Estimated by a model fitted to DFT

h-BN in P63/mmc, Cd_B-Si_N complex / estimated HSE06 / binding energy in the neutral charge state 3.32 eV
zinc-blende GaP in F-43m, interstitial K next to interstitial vanadium (V, which isn't a vacancy) / ML-hybrid DFT (HSE06) / binding energy (positive if they attract) (between neutral defects) 0.38 eV
zinc-blende InP, substitutional Sb on the In site adjacent to B occupying one In site / ML-predicted HSE06 / E_B (neutral) 0.08 eV
2H-WSe2, N on Se's site next to Sn on W's site / ML-predicted HSE06 / complex binding energy for total charge -3 -0.74 eV
3C-SiC, nearest-neighbour configuration of substitutional O on the C site and S on the C sublattice / ML-estimated HSE06 / binding energy (positive if they attract) (O_C(0) + S_C(+2) → O_C–S_C(+2)) 0.95 eV
polar orthorhombic HfO2, interstitial F atom directly beside Lu on the Hf sublattice / surrogate HSE06 / binding energy when E_F lies at the conduction band's bottom 0.17 eV
C in Fd-3m, Ti_C-Zn_C complex / estimated HSE06 / fixed-charge binding energy (q = -1) 2.32 eV
bulk 2H-MoS2, complex of a single Al atom replacing Mo and the F-on-S substitution at nearest-neighbour separation / ML-estimated HSE06 / complex binding energy with E_F at the conduction band's bottom 1.19 eV
diamond cubic Si, Cu_i-F_i pair / estimated HSE06 / pair binding energy at total charge 0 0.86 eV
wurtzite GaN, Cd on Ga's site next to Hf on Ga's site / surrogate HSE06 / neutral binding energy 3.29 eV
bixbyite In2O3, substitutional Ge on the In site with S on the O sublattice as its nearest neighbour / estimated HSE06 / binding energy (positive if they attract) (Ge_In(+1) + S_O(+6) → Ge_In–S_O(+7)) -1.13 eV
cubic Y2O3 in Ia-3, substitutional Si on the Y site directly beside substitutional Zn on the Y site / ML-estimated HSE06 / charge-conserving binding energy for Si_Y(-1) + Zn_Y(-3) → Si_Y–Zn_Y(-4) 0.22 eV
θ-Al2O3, single Cr interstitial and C at a site normally held by O on neighbouring sites / estimated HSE06 / energy released by the reaction C_O(-1) + Cr_i(+1) → C_O–Cr_i(0) 2.24 eV
α-quartz SiO2, Cu_i defect and a single N atom replacing O side by side / ML-predicted HSE06 / binding energy of the 0 complex 2.01 eV
wurtzite AlN, extra, interstitial N atom beside a Li atom occupying an Al site / estimated HSE06 / complex binding energy for total charge 0 2.55 eV
wurtzite ZnO, Al_Zn-C_i pair / ML-HSE06 / binding energy, neutral complex from neutral partners 0.07 eV
SiGe, ordered as zinc blende (the real alloy is random), C_i-F_i complex / estimated HSE06 / pair binding energy (C_i(0) + F_i(-1) → C_i–F_i(-1)) 0.88 eV
diamond-cubic Ge in Fd-3m, interstitial O beside a S atom occupying a Ge site / ML-estimated HSE06 / E_B (neutral) 0.62 eV
tetragonal SrTiO3 in I4/mcm, W_Ti-N_i pair / ML-estimated HSE06 / binding energy evaluated at mid-gap 0.05 eV
β-Ga2O3, Li_i defect in the first coordination shell of Mn occupying one Ga site / ML-estimated HSE06 / binding energy (positive if they attract) (Fermi level at the host's own trapped hole's level) -0.67 eV
rock-salt MgO, complex of interstitial F and the Mg vacancy at nearest-neighbour separation / surrogate HSE06 / charge-conserving binding energy for v_Mg(-2) + F_i(-1) → v_Mg–F_i(-3) -0.46 eV
monoclinic ZrO2, La on Zr's site next to Na on Zr's site / ML-predicted HSE06 / binding energy (positive if they attract) (La_Zr(0) + Na_Zr(+1) → La_Zr–Na_Zr(+1)) 0.78 eV
Hf0.5Zr0.5O2 in hafnia's polar orthorhombic form, with Hf and Zr in alternate (001) planes, Sc occupying one Hf site adjacent to the Y-on-Hf substitution / ML-predicted HSE06 / binding energy at E_F = the conduction band's bottom -0.15 eV
CuAu-type InGaAs2, Re on the Ga site paired with a S atom occupying an As site, an ordered alloy / estimated HSE06 / binding energy (positive if they attract) (Fermi level at the valence band's top) -0.38 eV